compound  space group  case  method  remark  result
amorphous Si0.77Al0.13B0.1O0.42N0.98  -  -  ML-r2SCAN+rVV10  a learned potential made the glass  energy of formation from the elements -1.6 eV/atom
SnSe monolayer supported on ZrSiS  -  -  ML-r2SCAN+rVV10  -  W_ad (unrelaxed) 0.4 J m⁻²
Sc3Ge2  R3m, no. 160  -  ML-r2SCAN meta-GGA  -  ω_p 1.7 eV
face-centered cubic Al(110) on top of cubic YMg(100)  -  -  ML-r2SCAN+rVV10  this method failed a lab check  work of separation 2.5 J m⁻²
junction between InxAl1−xP (x = 0.125) and In0.5625Ga0.4375As0.5625P0.4375, pseudomorphic on InP(001)  -  -  ML-HSE06 with spin–orbit coupling  this method failed a lab check  conduction band offset of the second layer with respect to the first layer -0.2 eV
Ta(110) deposited on SrO(110) (rock salt type)  -  -  ML-r2SCAN+rVV10 with HSE06 band edges  -  n-type Schottky barrier 0.5 eV
Ti3GaN  Cmcm  (130) surface  ML-r2SCAN meta-GGA  -  WF 4.0 eV
PbHf0.25Ti0.75O3/LaGa0.25Sc0.75O3 on KTaO3(001)  -  -  an ML model of a dielectric-dependent hybrid with spin–orbit coupling  this method failed a lab check  valence band offset of the first layer with respect to the second layer 1.0 eV
Sr2Ta2O7  R-3m, no. 166  (0001) face  ML-r2SCAN meta-GGA  -  IP 5.4 eV
K3NaSn2Te2O12  P-1, no. 2  at T = 300 K  ML-r2SCAN meta-GGA  -  isotope-pure lattice thermal conductivity (LTC) 3.2 W/m·K
Sr2(CH2O2N)(BO3)  Ama2  -  ML-r2SCAN meta-GGA  -  optical dielectric constant 2.7
CsSrSbO3  P3  (10-11) surface  ML-r2SCAN meta-GGA  -  surface formation energy 0.4 J m⁻²
NaCd26Se26Br  F-43m, no. 216  -  ML-HSEsol  -  estimated bandgap 1.5 eV
K4SnO4  P21/c, no. 14  -  ML-r2SCAN meta-GGA  -  estimated bandgap 3.0 eV
tetragonal CuAlS2(101)/hexagonal CaAgP(10-10) interface  -  -  ML-r2SCAN+rVV10 with HSE06 band edges  -  valence band offset of the film with respect to the substrate -1.6 eV
amorphous TeO2-SiO2-Al2O3 (molar ratio 52.4:42.9:4.7)  -  -  ML-r2SCAN+rVV10  a learned potential made the glass  ρ 4.1 g/cm3